Machine-learning estimates, not calculations

monoclinic HfO2, Ca on the Hf sublattice adjacent to the N interstitial / ML-predicted HSE06 (remark: shallow levels aren't counted) / location of ε(-3/-5) above the valence band edge 4.14 eV
wurtzite AlN, C_i defect as a nearest neighbour of interstitial C / estimated HSE06 (remark: shallow levels aren't counted) / transition level above valence band (0/-1) 4.11 eV